These calculated values have been blurred a little, so none is exact.

For Mg on Ti's site next to a vacancy of O in rutile TiO2 (P42/mnm) (remark: sensitive to the host's soft mode), the lowest energy found relative to the nearest pair (charge 0, 3.49 Å apart) at the approximate r2SCAN meta-GGA level of theory is about 0.45 eV.
System: the Ti_Ga–C_O pair in β-Ga₂O₃; functional: approximate HSE06 hybrid DFT; metastable transition level below conduction band (+4/+3): 3.22 eV.
Density functional theory with approximate r2SCAN meta-GGA puts the lowest energy found relative to the nearest pair (charge 0, 4.57 Å apart) for the Vac_Zn–Vac_O pair in zincite (ZnO) at about 1.03 eV.
In the approximate HSE06 hybrid DFT description of the Sb_Si–As_Si pair in diamond cubic Si, the binding energy (positive if they attract) (between neutral defects) is 0.13 eV.
The approximate r2SCAN+rVV10 with HSE06 band edges number for the conduction offset (film less substrate) of hafnium disulfide (0001) (P3̄m1) deposited on Ca₂AsI (101̄4) (R3̄m) is -1.83 eV.
Density functional theory with approximate r2SCAN meta-GGA puts the segregation energy (from the interior of Si0.25Ge0.75) for Bi in place of Ge or Si at the interface of Ge on Si0.25Ge0.75(001) (1.59×10¹⁴ per cm²) (remark: the alloy is an ordered stand-in) at about -0.06 eV.
Note on the Hᵢ–Vac_Si pair in zircon-type HfSiO₄ (remark: v_Si(-4) may not be converged; v_Si can rearrange into a lower defect): binding energy (positive if they attract) (Fermi level at the conduction band's bottom) with approximate HSE06 hybrid DFT is -0.85 eV.
In the case of the Mg_Ti–Mg_Ti pair in tetragonal SrTiO₃ (I4/mcm) (remark: sensitive to the host's soft mode; the perfect host can distort, which the reference lacks; the host may rearrange around Mg_Ti–Mg_Ti(0); the host may rearrange around Mg_Ti(0)), the binding energy (positive if they attract) (between neutral defects) from approximate HSE06 hybrid DFT is about -0.2 eV.
Property: work of separation; system: platinum (001) in contact with scandium oxide (110) (remark: this method failed a lab check: a work of adhesion's change between two substrates); approximate r2SCAN+rVV10 value: about 1.40 J/m².
